crystal	symmetry	method	reflectivity for light of wavelength 550 nm [%]
SnPd5Sb	P4/mmm	ML-r2SCAN meta-GGA	61.8
YTi3Cd2C2	P3m1	ML-r2SCAN meta-GGA	44.4
Ni3Zn2Cu2	P6222	ML-r2SCAN meta-GGA	58.6
Ta2MnFe2Co6Ni	Fm-3m	ML-r2SCAN meta-GGA	55.3